At the ML-r²SCAN+rVV10 level, Ca(001) on AlF3(11−20) (rhombohedral trifluoride structure) (remark: this method failed a lab check) shows a contact angle of 37 degrees. According to ML-r²SCAN+rVV10, the Zn(0001)/BeO(10−10) interface (remark: this method failed a lab check) has a contact angle of 102 degrees.